Machine-learning estimates, not calculations

Compound	Method	Remark	Work per unit area to separate the interface into two free surfaces [J m⁻²]
NbSi₂(0001) (P6₂22)/Li(110) (Im3̄m)	ML-estimated r2SCAN+rVV10	-	1.93
Tc(101̄0) (P6₃/mmc)/TaC(100) (Fm3̄m)	ML-estimated r2SCAN+rVV10	-	3.35
PtSi(100) (Pnma)/SiC(111)B (F4̄3m)	ML-estimated r2SCAN+rVV10	this method failed a lab check: work of separation	3.45
PtTe₂(0001) (P3̄m1)/Zr₅Si₃(0001) (P6₃/mcm)	ML-estimated r2SCAN+rVV10	-	2.08
YZn(100) (Pm3̄m)/TbMg(100) (Pm3̄m)	ML-estimated r2SCAN+rVV10	-	2.44
SrNiF₆(112̄0) (R3̄m)/SrGa₂Te₄(110) (Cccm)	ML-estimated r2SCAN+rVV10	-	1.07
Cu₃Al(100) (Pmmn)/CdF₂(111) (Fm3̄m)	ML-estimated r2SCAN+rVV10	this method failed a lab check: work of separation	0.9
Pm-3m LuPd(111) on P21/m TiS3(001)	ML-estimated r2SCAN+rVV10	this method failed a lab check: work of separation	2.07
Sr₃BiN(110) (Pm3̄m)/AlInAs₂(100) (P4̄m2) [zincblende (110)]	ML-estimated r2SCAN+rVV10	-	0.77
Pd₂₀Te₇(112̄0) (R3̄)/KBr(110) (Fm3̄m)	ML-estimated r2SCAN+rVV10	this method failed a lab check: work of separation	0.44
Pm-3m YbHg(110) on Cmcm ZrSi2(010)	ML-estimated r2SCAN+rVV10	-	2.35
Sm₂O₂Te(101) (I4/mmm)/NaN₃(011̄2) (R3̄m)	ML-estimated r2SCAN+rVV10	-	0.6
NaCl(110) (Fm3̄m)/InTaO₄(010) (P2/c)	ML-estimated r2SCAN+rVV10	-	0.5
C(110) (Fd3̄m)/PbS(100) (Fm3̄m)	ML-estimated r2SCAN+rVV10	-	1.44
RbLaSe₂(101̄4) (R3̄m)/CdF₂(110) (Fm3̄m)	ML-estimated r2SCAN+rVV10	-	0.84
SrHg(100) (Pm3̄m)/SiTe₂(0001) (P3̄m1)	ML-estimated r2SCAN+rVV10	-	1.82
Fm-3m Rh(111) on R-3m KLaTe2(0001)	ML-estimated r2SCAN+rVV10	this method failed a lab check: work of separation	0.39
NbN(101̄0) (P6̄m2)/YCu₅(0001) (P6/mmm)	ML-estimated r2SCAN+rVV10	-	2.81
NbC(100) (Fm3̄m)/TiSi₂(111) (Fddd)	ML-estimated r2SCAN+rVV10	-	1.53
Mo(100) (Im3̄m)/BaTe₃(100) (P4̄2₁m)	ML-estimated r2SCAN+rVV10	this method failed a lab check: work of separation	2.92
Tm(0001) (P6₃/mmc)/YSi₂(001) (I4₁/amd)	ML-estimated r2SCAN+rVV10	-	3
TaN(101̄0) (P6̄m2)/Li₂Te(111) (Fm3̄m)	ML-estimated r2SCAN+rVV10	this method failed a lab check: work of separation	0.5
GaAs(111)B (F4̄3m)/BaS₃(100) (P4̄2₁m)	ML-estimated r2SCAN+rVV10	-	1.26
LuS(100) (Fm3̄m)/BN(110) (F4̄3m)	ML-estimated r2SCAN+rVV10	this method failed a lab check: work of separation	1.62